Machine-learning estimates, not calculations

## monoclinic hafnia, N–Co complex (N<sub>O</sub>–Co<sub>i</sub>)
estimated HSE results
remark: shallow levels aren't counted
(+5/+4) level relative to the valence band maximum: 0.8 eV

## cubic calcium fluoride, Sb–Zr complex (Sb<sub>Ca</sub>–Zr<sub>Ca</sub>)
estimated HSE results
remark: shallow levels aren't counted
(-2/-3) level relative to the valence band maximum: 8.93 eV

## α-quartz germania, interstitial Fe (Fe<sub>i</sub>) diffusion, q = +1
ML-estimated r²SCAN results
migration barrier: 0.23 eV

## Ga2O3 (C2/m), Hf migration by the interstitial mechanism, β-phase, charge +2
estimated HSE results
migration barrier: 1.89 eV

## ZnS (F-43m), Se migration by the interstitial mechanism, zinc-blende, charge +1
estimated r²SCAN results
migration barrier: 0.85 eV

## bixbyite scandia, interstitial S (S<sub>i</sub>) diffusion, q = -2
ML-estimated HSE results
migration barrier: 1.78 eV

## rhombohedral LAO (R-3c), Ta–Zr complex (Ta<sub>Al</sub>–Zr<sub>Al</sub>)
estimated HSE results
binding energy of the complex (Fermi level in the middle of the gap, positive means attraction): -0.15 eV

## gallium(III) phosphide, interstitial Ge (Ge<sub>i</sub>) diffusion, q = +4
ML-estimated HSE results
migration barrier: 2.08 eV

## IGZO (P2/m), As–Zr complex (As<sub>Ga</sub>–Zr<sub>Ga</sub>), an ordered alloy
ML-estimated HSE results
binding energy of the complex ((As<sub>Ga</sub>–Zr<sub>Ga</sub>)<sup>•</sup> from As<sub>Ga</sub><sup>×</sup> + Zr<sub>Ga</sub><sup>•</sup>, positive means attraction): 0.28 eV

## silicon, Cu–Na complex (Cu<sub>i</sub>–Na<sub>i</sub>)
surrogate HSE results
remark: shallow levels aren't counted
(+1/0) level relative to the valence band maximum: 0.95 eV

## sapphire (aluminum oxide), Cu–Sn complex (Cu<sub>Al</sub>–Sn<sub>Al</sub>)
ML-HSE results
remark: shallow levels aren't counted
(+2/+1) level relative to the valence band maximum: 0.2 eV

## bixbyite indium(III) oxide (Ia-3), Mo at the In position neighboring interstitial vanadium
surrogate HSE results
binding energy of the complex (neutral pair from neutral constituents, positive means attraction): 0.49 eV

## rutile stannic oxide (P4<sub>2</sub>/mnm), P–vacancy complex (P<sub>Sn</sub>–Va<sub>O</sub>)
surrogate HSE results
binding energy of the complex ((P<sub>Sn</sub>–Va<sub>O</sub>)<sup>•</sup> from P<sub>Sn</sub><sup>•</sup> + Va<sub>O</sub><sup>×</sup>, positive means attraction): 0.36 eV

## AlN (P63mc), Mo migration by the interstitial mechanism, wurtzite, charge 0
ML-predicted r²SCAN results
migration barrier: 2.34 eV

## bulk 2H-molybdenum disulphide, interstitial Lu (Lu<sub>i</sub>) diffusion, q = +1
estimated r²SCAN results
migration barrier: 1.58 eV

## AlAs (F-43m), S migration by the interstitial mechanism, zinc-blende, charge +1
ML-predicted r²SCAN results
migration barrier: 1.26 eV

## diamond (carbon), P–Te complex (P<sub>C</sub>–Te<sub>C</sub>)
estimated HSE results
remark: shallow levels aren't counted
(+2/+1) level relative to the valence band maximum: 1.73 eV

## tetragonal STO, As–F complex (As<sub>O</sub>–F<sub>O</sub>)
surrogate HSE results
remark: shallow levels aren't counted
(+6/+4) level relative to the valence band maximum: 1.44 eV

## monoclinic zirconium dioxide (P2<sub>1</sub>/c), B–B complex (B<sub>Zr</sub>–B<sub>Zr</sub>)
estimated HSE results
binding energy of the complex ((B<sub>Zr</sub>–B<sub>Zr</sub>)<sup>×</sup> from B<sub>Zr</sub><sup>×</sup> + B<sub>Zr</sub><sup>×</sup>, positive means attraction): 1.44 eV

## wurtzite BeO (P63mc), Nb on Be's site next to O on Be's site
surrogate HSE results
remark: shallow levels aren't counted
(+1/0) level relative to the valence band maximum: 4.6 eV

## Si2N2O (Cmc21), Mg on Si's site next to a vacancy of O
ML-HSE results
remark: shallow levels aren't counted
(-1/-2) level's depth below the conduction band minimum: 3.12 eV

## germanium, interstitial Mn (Mn<sub>i</sub>) diffusion, q = +2
ML-r²SCAN results
migration barrier: 0.44 eV

## 3C-silicon carbide, vacancy–Cu complex (Va<sub>Si</sub>–Cu<sub>i</sub>)
ML-estimated HSE results
binding energy of the complex ((Va<sub>Si</sub>–Cu<sub>i</sub>)′ from Va<sub>Si</sub>′ + Cu<sub>i</sub><sup>•</sup> + e⁻, positive means attraction): 3.4 eV

## zinc-blende CdTe (F-43m), O on Te's site next to Re on Cd's site
ML-predicted HSE results
binding energy of the complex ((O<sub>Te</sub>–Re<sub>Cd</sub>)<sup>×</sup> from O<sub>Te</sub><sup>×</sup> + Re<sub>Cd</sub><sup>×</sup>, positive means attraction): 0.15 eV